LuU2Al20 [Fd-3m] / ML-r²SCAN / wavelength (dip in reflectance) 464 nm
Cu2GeTe4 [I-42m] / ML-r²SCAN+rVV10 / wavelength (dip in reflectance) 574 nm
Mg2AgGa5 [Cmcm] / ML-r²SCAN / wavelength (dip in reflectance) 610 nm
Mg4PtAg [P4/mmm] / ML-r²SCAN / wavelength (dip in reflectance) 640 nm
Y2ScCaO [P6_3mc] / ML-r²SCAN / wavelength (dip in reflectance) 557 nm
Ba14LaSn4O4 [P2/m] / ML-r²SCAN+rVV10 / wavelength (dip in reflectance) 516 nm
Y6RhBi2 [P-62m] / ML-r²SCAN / wavelength (dip in reflectance) 516 nm
Y3Mg25Sc2Al30 [R-3] / ML-r²SCAN / wavelength (dip in reflectance) 555 nm
Mg9Sc2Zn9Pt5Rh6 [P-62m] / ML-r²SCAN / wavelength (dip in reflectance) 461 nm
Mn2Ir6Co [Fm-3m] / ML-r²SCAN / wavelength (dip in reflectance) 546 nm
La2AgIn [Fm-3m] / ML-r²SCAN / wavelength (dip in reflectance) 619 nm
V4WRh [C2/m] / ML-r²SCAN / wavelength (dip in reflectance) 439 nm
Sc2SiOsN [P4/mmm] / ML-r²SCAN / wavelength (dip in reflectance) 484 nm
SrAuRh3 [I4mm] / ML-r²SCAN / wavelength (dip in reflectance) 485 nm
SrAg2Si2 [I4/mmm] / ML-r²SCAN / wavelength (dip in reflectance) 584 nm
SrPdCuF2 [I-4m2] / ML-r²SCAN / wavelength (dip in reflectance) 458 nm
Sc6AsSe3O2 [C2/m] / ML-r²SCAN / wavelength (dip in reflectance) 441 nm
SbSe [Imm2] / ML-r²SCAN+rVV10 / wavelength (dip in reflectance) 611 nm
Y11Sn8B2Pd6 [Immm] / ML-r²SCAN / wavelength (dip in reflectance) 501 nm
BaNiGa3 [I-4m2] / ML-r²SCAN / wavelength (dip in reflectance) 525 nm
In3SnN [P6_3/mmc] / ML-r²SCAN+rVV10 / wavelength (dip in reflectance) 500 nm
Ba3Cu4Cr2 [C2/m] / ML-r²SCAN / wavelength (dip in reflectance) 467 nm
SnTaIr6 [P4/mmm] / ML-r²SCAN / wavelength (dip in reflectance) 690 nm
Mg2Pd4Al3 [C2/m] / ML-r²SCAN / wavelength (dip in reflectance) 439 nm
BaZnSn4 [Cmcm] / ML-r²SCAN / wavelength (dip in reflectance) 498 nm
Ba3GdNbAl2Ge [Pnma] / ML-r²SCAN / wavelength (dip in reflectance) 482 nm
La2Pd4GaSn3 [P-4m2] / ML-r²SCAN / wavelength (dip in reflectance) 413 nm
Ca2Yb2Fe12Co4P11 [C2/m] / ML-r²SCAN / wavelength (dip in reflectance) 508 nm
ordered ZrSiSe0.5S0.5 [P4mm] / ML-r²SCAN / wavelength (dip in reflectance) 545 nm
HfLiRh [I4mm] / ML-r²SCAN / wavelength (dip in reflectance) 493 nm
LaNbIr2Pd [I-4m2] / ML-r²SCAN / wavelength (dip in reflectance) 570 nm
Zr4MnPd7Pt [P-4m2] / ML-r²SCAN / wavelength (dip in reflectance) 590 nm